Estimates for ideal, clean interfaces

SrSn(111) on top of Hf5Ge3(10-10) by ML-predicted r²SCAN+rVV10 => work of separation 2.07 J/m²